Approximate values from a learned model for real and hypothetical materials (not calculations)

When Pm-3m ZrIr3(100) on R-3m Bi2Se3(0001) is calculated with ML-r2SCAN+rVV10 with HSE06 band edges (remark: this method failed a lab check), the electron barrier height is -0.58 eV.

When Pm-3m HoRh(100) on Fm-3m PbSe(100) is calculated with ML-r2SCAN+rVV10 with HSE06 band edges (remark: this method failed a lab check; 4f levels left out), the electron barrier height is 0.00 eV.

When a film of Cu3Sn(001) (Pmmn) on InF3(0001) (R-3c) is calculated with ML-r2SCAN+rVV10 with HSE06 band edges (remark: this method failed a lab check), the electron barrier height is 1.15 eV.

When a film of YMg(111) (Pm-3m) on CaAl4O7(100) (C2/c) is calculated with ML-r2SCAN+rVV10 with HSE06 band edges (remark: this method failed a lab check), the electron barrier height is 0.60 eV.

When a film of NiAl(110) (Pm-3m) on MgGeAs2(001) (I-42d) is calculated with ML-r2SCAN+rVV10 with HSE06 band edges (remark: this method failed a lab check), the electron barrier height is 0.96 eV.

When a film of Co(100) (Fm-3m) on LaAlO3(10-14) (R-3c) is calculated with ML-r2SCAN+rVV10 with HSE06 band edges (remark: this method failed a lab check), the electron barrier height is 1.39 eV.

When Pm-3m HoMg(100) on P4/nmm SnO(001) is calculated with ML-r2SCAN+rVV10 with HSE06 band edges (remark: this method failed a lab check; 4f levels left out), the electron barrier height is -0.12 eV.

We ran ML-r2SCAN+rVV10 with HSE06 band edges on a film of CuAu3(111) (Pm-3m) on HfSe3(001) (P21/m) (remark: this method failed a lab check) and found that its electron barrier height is 0.16 eV.

We ran ML-r2SCAN+rVV10 with HSE06 band edges on a film of TiSb2(101) (I4/mcm) on AgAlSe2(101) (I-42d) (remark: this method failed a lab check) and found that its electron barrier height is 0.90 eV.

When Fm-3m Cu(111) on I4/mmm XeF2(101) is calculated with ML-r2SCAN+rVV10 with HSE06 band edges (remark: this method failed a lab check), the electron barrier height is 1.24 eV.

We ran ML-r2SCAN+rVV10 with HSE06 band edges on a film of TiAl3(112) (I4/mmm) on HfO2(111) (Fm-3m) (remark: this method failed a lab check) and found that its electron barrier height is 1.43 eV.

When P6222 NbSi2(0001) on P21/c HfO2(111) is calculated with ML-r2SCAN+rVV10 with HSE06 band edges (remark: this method failed a lab check), the electron barrier height is 1.57 eV.